# Neural-network predictions for real and hypothetical materials

We ran ML-r²SCAN+rVV10 on ML ZrNCl on a VTe2 electrode and found that its unrelaxed work of separation W_sep is 0.24 J m⁻².
When the V3B2/AlGaN2 (000-1) interface is calculated with ML-r²SCAN with HSE06 band edges (remark: this method failed a lab check), the Schottky barrier to the conduction band is 1.60 eV.